* Pb (111) coating on rutile-type TiO<sub>2</sub> (100): ML-r²SCAN+rVV10 with HSE06 band edges n-type SBH 0.31 eV
* Cd (0001) coating on TiO2-terminated SrTiO<sub>3</sub> (001): ML-r²SCAN+rVV10 with HSE06 band edges n-type SBH 0.18 eV
* Sb(0001) on LaOBr(001) (matlockite structure): ML-r²SCAN+rVV10 with HSE06 band edges n-type SBH 1.75 eV
* Cu(001) on MgAl2O4(001) (spinel structure): ML-r²SCAN+rVV10 with HSE06 band edges n-type SBH 3.08 eV
* Cu<sub>3</sub>Au (111) coating on corundum-type Al<sub>2</sub>O<sub>3</sub> (0001): ML-r²SCAN+rVV10 with HSE06 band edges n-type SBH 5.33 eV
* Ag (111) coating on NaCl (001): ML-r²SCAN+rVV10 with HSE06 band edges n-type SBH 2.92 eV
* Mo (110) coating on MoO<sub>3</sub> (100): ML-r²SCAN+rVV10 with HSE06 band edges n-type SBH 0.34 eV
* Tl (0001) coating on CaWO<sub>4</sub> (001): ML-r²SCAN+rVV10 with HSE06 band edges n-type SBH 0.81 eV
* Ir (111) coating on LiYF<sub>4</sub> (101): ML-r²SCAN+rVV10 with HSE06 band edges n-type SBH 5.00 eV
* RuAl(110) on CaF2(110) (fluorite structure): ML-r²SCAN+rVV10 with HSE06 band edges n-type SBH 3.91 eV
* CuAu (101) coating on Bi<sub>2</sub>O<sub>3</sub> (−101): ML-r²SCAN+rVV10 with HSE06 band edges n-type SBH 1.65 eV
* Ni(111) on LaInO3(010) (orthorhombic perovskite structure): ML-r²SCAN+rVV10 with HSE06 band edges n-type SBH 1.99 eV